A fitted model's guesses for possibly hypothetical materials

[ML-r²SCAN with HSE06 band edges] AlSb(001) covered by ErGa2 (remark: this method failed a lab check; 4f levels left out): barrier height Φ_Bn = 0.8 eV
[ML-r²SCAN with HSE06 band edges] CuS on Ge(001) (remark: this method failed a lab check): barrier height Φ_Bn = 0.5 eV
[ML-r²SCAN with HSE06 band edges] GaAs(110) covered by TiSb2 (remark: this method failed a lab check): barrier height Φ_Bn = 0.6 eV
[ML-r²SCAN with HSE06 band edges] Si(111) covered by Hf2Ga3 (remark: this method failed a lab check): barrier height Φ_Bn = 0.4 eV